At the ML-r2SCAN, against HSE06's band edges level, a germanium-on-selenium substitution (GeSe) in Na8Bi2Se [#71] shows a deepest defect level measured from the nearest band edge of 0.239 eV.
According to ML-r2SCAN, against HSE06's band edges, a sodium-on-calcium substitution (NaCa) in CaLuAgHgO4 [#9] has a deepest defect level measured from the nearest band edge of 0.64 eV.
According to ML-r2SCAN, against HSE06's band edges, a cobalt-on-tungsten substitution (CoW) in WO3 [#62] has a deepest defect level measured from the nearest band edge of 1.37 eV.
At the ML-r2SCAN, against HSE06's band edges level, interstitial F in Bi3Ga5O12 [Ia-3d] shows a deepest defect level measured from the nearest band edge of 1.08 eV.
At the ML-r2SCAN+rVV10, against HSE06's band edges level, interstitial hydrogen (H_i) in SiAs [#194] shows a deepest defect level measured from the nearest band edge of 0.468 eV.
At the ML-r2SCAN, against HSE06's band edges level, a phosphorus-on-sulfur substitution (PS) in GeSiS4 [#82] shows a deepest defect level measured from the nearest band edge of 1.59 eV.
At the ML-r2SCAN+rVV10, against HSE06's band edges level, interstitial sodium (Na_i) in ZnTe [#181] shows a deepest defect level measured from the nearest band edge of 0.121 eV.
According to ML-r2SCAN, against HSE06's band edges, interstitial Au in GdNiSb [F-43m] has a deepest defect level measured from the nearest band edge of 0.128 eV.